Estimates for ideal, clean interfaces

compound & functional & remark & W$_{sep}$ [J m⁻²] \\
\hline
Ca(001) on TaN(11−20) (ε-TaN structure) & estimated r²SCAN+rVV10 & this method has passed no lab check, and failed one on pairs that react & 2.2 \\
hexagonal Hf$_{5}$Al$_{3}$N(10$\bar{1}$0)/tetragonal Y$_{2}$BiO$_{2}$(001) stack & estimated r²SCAN+rVV10 & - & 2.22 \\